Surrogate-model predictions

formula & functional & ideal work of separation [J/m^2] \\
\hline
I-42d SiO2(101) on I-42d CuGaS2(101) & ML-r2SCAN+rVV10 & 1.73 \\